Estimates for ideal, clean interfaces

Fm-3m LuN(100) on Pna21 CdP2(100) | surrogate r2SCAN+rVV10 | work of interfacial separation 0.74 J/m2
Mo$_{5}$Si$_{3}$(110)/TbZn(110) | surrogate r2SCAN+rVV10 | work of interfacial separation 3.26 J/m2